Estimates from a network trained on simulations (not first-principles results)

compound  space group  theory  remark  highest phonon wavenumber at q = 0 (without LO–TO splitting) [cm⁻¹]
orthorhombic Ba2LaSc2AlO8  Pmc2_1, #26  ML-HSE06  without LO-TO splitting  811
orthorhombic LaHTe2  Pbcm, #57  ML-r2SCAN+rVV10  without LO-TO splitting  1638